Approximate values: calculated results with some random noise added.

Based on approximate HSE06 hybrid DFT, the metastable (2+/3+) defect level below the bottom of the conduction band for the V_O-Hf_In associate in IGZO (InGaZnO4) (P2/m, #10, an ordered alloy) is estimated at about 0.4 eV.
As for monolayer MoS2 on ZrSiS, the rigid work of separation with approximate r2SCAN+rVV10 comes out at about 0.2 J m⁻².
Entry for the Ga-on-Ge defect in atomic layer 4 (site 3, next to 1 Ge and 3 Si atoms) of the Si0.5Ge0.5/amorphous Ti0.50(Si,Ge)0.50 junction, sample 4: approximate HSE06 (Ansatz, unrelaxed) electron barrier height shift = about 0.73 eV.
If you need the complex binding energy (> 0 is attractive) for F_O^{-} + V_O^{2-} -> (F_O-V_O)^{3-} for the V_O-F_O associate in hexagonal lanthana, approximate PBE0 gives 0.2 eV.
For the energy at the Al site in the second atomic layer of In0.5Al0.5As relative to the main interface site for Ga in place of Al or In at the interface of In0.5Al0.5As on InP(001) (1.43×10¹⁴ per cm²), the approximate r2SCAN meta-GGA value is 0.01 eV.
For the highest TS energy among impurity hops of migration of the Sb_As–V_As pair in zincblende aluminum arsenide (singly negative), approximate r2SCAN meta-GGA yields 2.22 eV.
Within approximate HSE06 hybrid DFT, the complex binding energy (> 0 is attractive) for C_O^{2-} + Si_Hf^{2-} -> (C_O-Si_Hf)^{4-} for C on O's site next to Si on Hf's site in HfO2 (Pca21) (remark: some electrons of C_O–Si_Hf(-4) may be the host's own) comes to about 0.1 eV.
The predicted ΔE_seg per defect for a (20-23) grain boundary in Ru with C in hole 3, using approximate r2SCAN (Ansatz, on a learned potential's structure, mesh ang: 32), is -0.45 eV.
As for the amorphous Al2O3/CoPd interface (remark: a learned potential made the glass), the unrelaxed work of adhesion with approximate r2SCAN meta-GGA comes out at 1.25 J m⁻².
Approximate r2SCAN meta-GGA | interfacial Al occupying Ga or In lattice sites in the In0.5Ga0.5As/InP(001) heterostructure (0.72×10¹⁴ per cm²) | band offset shift (In0.5Ga0.5As − InP) | about -0.01 eV
We report the approximate LDA (Quantum ESPRESSO, on a learned potential's structure) ΔE_seg per defect for a Σ17(410) Mo GB (variant 2) with C_i in voids 1 and 2 plus O_Mo at the site of small atomic volume as about -2.18 eV.
The entry for migration of the Sc_B–V_B pair in zincblende boron arsenide (triply negative) records the approximate HSE06 hybrid DFT migration barrier for 3D diffusion as about 3.4 eV.
Modelling monolayer LaOBr stacked on monolayer PtSe2 (remark: this method failed a lab check: barrier for holes) with approximate r2SCAN+rVV10 with HSE06 band edges, one finds that the VBO (bottom layer − the top layer) is 2.0 eV.
[approximate HSE06 hybrid DFT] The complex binding energy (> 0 is attractive) for neutral pair from neutral constituents for the O_i-Al_Si associate in β-silicon nitride is about 1.12 eV.
Approximate r2SCAN meta-GGA barrier to migration along the (0 0 1) plane for migration of the Hf_Al–V_Al pair in corundum aluminum oxide (doubly negative): about 2.67 eV.
